A fitted model's guesses for real and hypothetical materials.

We ran ML-r²SCAN and r²SCAN+rVV10 on MgCs₂Si₄Te₈ (#2) and found that its static dielectric constant is 9. We ran ML-r²SCAN and r²SCAN+rVV10 on Ga₄Ba₅Se₁₀ (#42) and found that its static dielectric constant is 15.